Estimates for ideal, clean interfaces

Compound, Functional, Remark, Result
trigonal Ti2O(01-11) on top of hexagonal Ru(0001), surrogate r2SCAN+rVV10, -, work of separation per unit area 4.52 J m-2
hexagonal HfB2(0001) on top of monoclinic As2S3(010), surrogate r2SCAN+rVV10, this method failed a lab check: work of separation, work of separation per unit area 3.69 J m-2
trigonal Ti6O(0001) on top of body-centered cubic Mo(110), surrogate r2SCAN+rVV10, -, work of separation per unit area 5.53 J m-2
cubic YIr2(110) on top of post-perovskite CaPtO3(110), surrogate r2SCAN+rVV10, this method failed a lab check: work of separation, work of separation per unit area 4.61 J m-2
Pnma YCrO3(001) on F-43m ScPtSb(110), surrogate r2SCAN+rVV10, -, work of separation per unit area 1.8 J m-2
trigonal SrMg2Sb2(0001) on top of cubic GaAs(111)B, surrogate r2SCAN+rVV10, -, work of separation per unit area 1.23 J m-2
bcc Cr(100) on top of hexagonal WC(10-10), surrogate r2SCAN+rVV10, -, work of separation per unit area 4.86 J m-2
MgCu2-type YPt2(111) on top of orthorhombic perovskite NdGaO3(110), surrogate r2SCAN+rVV10, this method failed a lab check: work of separation, work of separation per unit area 2.55 J m-2
Fm-3m Co(111) on Fd-3m TiW(111) [bcc (111)], surrogate r2SCAN+rVV10, -, work of separation per unit area 4.06 J m-2
hexagonal TaS2(0001) on top of zinc-blende BN(110), surrogate r2SCAN+rVV10, this method failed a lab check: work of separation, work of separation per unit area 0.34 J m-2
Pm-3m TiIr3(100) on Im-3 IrP3(110), surrogate r2SCAN+rVV10, this method failed a lab check: work of separation, work of separation per unit area 4.35 J m-2
cubic SiGe(110) on top of rhombohedral CdCl2(0001), surrogate r2SCAN+rVV10, -, work of separation per unit area 0.2 J m-2
cubic HoTe(100) on top of TiO2(100) (P4_2/mnm), surrogate r2SCAN+rVV10, this method failed a lab check: work of separation, work of separation per unit area 1.07 J m-2
Si-terminated RuSi(111)–CoAl(110) interface, surrogate r2SCAN+rVV10, "this method has passed no lab check, and failed one on pairs that react", interface separation energy 3.5 J m-2
α-CaF2(111) on top of hexagonal YSF(0001), surrogate r2SCAN+rVV10, -, work of separation per unit area 1.15 J m-2
hexagonal PtSb(10-10) on top of trigonal Ni2In3(10-10), surrogate r2SCAN+rVV10, -, work of separation per unit area 1.83 J m-2
SrMoO3(110)–Ni(001) interface, surrogate r2SCAN+rVV10, "this method has passed no lab check, and failed one on pairs that react", interface separation energy 2.27 J m-2
hexagonal WS2(0001) on top of tetragonal KAgO(101), surrogate r2SCAN+rVV10, -, work of separation per unit area 0.24 J m-2
cubic Ca(100) on top of tetragonal Zr3Te(100), surrogate r2SCAN+rVV10, -, work of separation per unit area 1.7 J m-2
orthorhombic perovskite SrNbO3(010) on top of cubic VN(100), surrogate r2SCAN+rVV10, -, work of separation per unit area 2.89 J m-2
anti-K2NiF4-type Ca4P2O(101) on top of trigonal BeF2(10-10), surrogate r2SCAN+rVV10, -, work of separation per unit area 1.13 J m-2
trigonal TiTe2(0001) on top of rhombohedral RbTmS2(10-14), surrogate r2SCAN+rVV10, this method failed a lab check: work of separation, work of separation per unit area 0.31 J m-2
L12 ThRh3(100) on top of monoclinic BiVO4(010), surrogate r2SCAN+rVV10, this method failed a lab check: work of separation, work of separation per unit area 1.76 J m-2
body-centered cubic Ta(100) on top of orthorhombic ScAlN2(110) [wurtzite (10-10)], surrogate r2SCAN+rVV10, this method failed a lab check: work of separation, work of separation per unit area 2.6 J m-2
rhombohedral perovskite LaCuO3(11-20) on top of orthorhombic Ir2Si(001), surrogate r2SCAN+rVV10, -, work of separation per unit area 2.72 J m-2
cubic Mo3Ga(111) on top of trigonal La2O3(0001), surrogate r2SCAN+rVV10, this method failed a lab check: work of separation, work of separation per unit area 2.53 J m-2
body-centered cubic V(110) on top of C49 ZrSi2(010), surrogate r2SCAN+rVV10, -, work of separation per unit area 5.13 J m-2
Pu2C3-type Y2C3(100) on top of orthorhombic SrSnO3(010), surrogate r2SCAN+rVV10, this method failed a lab check: work of separation, work of separation per unit area 3.11 J m-2
body-centered cubic Mo(100) on top of A15 Nb3Au(110), surrogate r2SCAN+rVV10, -, work of separation per unit area 4.84 J m-2
orthorhombic PtGe(011) on top of full-Heusler Co2MnAl(111), surrogate r2SCAN+rVV10, -, work of separation per unit area 3.27 J m-2
Pm-3m TbHg(100) on P-6m2 ZrTe(10-10), surrogate r2SCAN+rVV10, -, work of separation per unit area 1.83 J m-2
P63/mmc LaSeF(10-12) on Pnma AlO2H(100), surrogate r2SCAN+rVV10, -, work of separation per unit area 0.71 J m-2